ML-r2SCAN meta-GGA predicts that GaInSn4(110) [No. 218] has a work function of 4.22 eV. ML-r²SCAN+rVV10 gives Cl2Cu2IRb [No. 111] an estimated band gap of 1.93 eV.